Estimated by a model fitted to DFT

estimated HSE06 hybrid DFT predicts that Sc on Al's site next to a vacancy of O in alpha-Al2O3 (space group R-3c) (remark: shallow levels aren't counted) has a transition level above valence band (+2/+1) of 3.29 eV. ML-HSE06 hybrid DFT predicts that a lithium–cobalt defect pair (Li_i–Co_i) in monoclinic hafnium oxide (space group P21/c) (remark: shallow levels aren't counted) has a transition level above valence band (0/-2) of 5.57 eV. ML-predicted HSE06 hybrid DFT predicts that C on N's site next to Nb on Si's site in β-Si3N4 (space group P63/m) (remark: shallow levels aren't counted) has a transition level above valence band (+1/0) of 0.72 eV. ML-predicted HSE06 hybrid DFT predicts that N on O's site next to Si on Zr's site in HfZrO4 (space group Pc) (an ordered alloy) (remark: shallow levels aren't counted) has a transition level above valence band (+1/-1) of 2.24 eV.